# A fitted model's guesses for materials that may not exist (not calculations)

Calculations on LaAl3O6 (P21/c) with ML-DFT (r2SCAN) yield an enthalpy of formation of -3.4 eV per atom.